Output of a DFT surrogate for known or invented materials.

Task: estimate the ML-r2SCAN and r2SCAN+rVV10 result for SbAs6PSe12 in #2.
Answer: ε(0) 18.2

Q: What does ML-r2SCAN and r2SCAN+rVV10 give for Ca3TeS2 in #9?
A: The ε(0) is 7.0.

Task: estimate the ML-PBEsol+U result for palladium(II) fluoride in #14.
Answer: ε(0) 5.81

Q: What does ML-r2SCAN give for PtN2Se2 in C2/m?
A: The ε(0) is 9.2.

Task: estimate the ML-r2SCAN+U+rVV10 and HSE06 result for Li4TiIn2I8 in #1.
Answer: ε(0) 16.2

Task: estimate the ML-r2SCAN+rVV10 and HSE06 result for Mg3MnSe4 in #31.
Answer: ε(0) 6.8

Q: What does ML-r2SCAN and r2SCAN+rVV10 give for Sr3BiP in #62?
A: The ε(0) is 17.3.

Q: What does ML-HSEsol give for Ga2BiAs3 in #5?
A: The ε(0) is 17.9.

Task: estimate the ML-r2SCAN and r2SCAN+rVV10 result for potassium magnesium fluoride in #194.
Answer: ε(0) 6.33

Task: estimate the ML-r2SCAN+U and HSE06 result for MnAs2O5 in #15.
Answer: ε(0) 9.0

Task: estimate the ML-r2SCAN result for CaBi2SiO6 in Cc.
Answer: ε(0) 26.9

Task: estimate the ML-r2SCAN+U and HSE06 result for NiMnV4O12 in #5.
Answer: ε(0) 9.2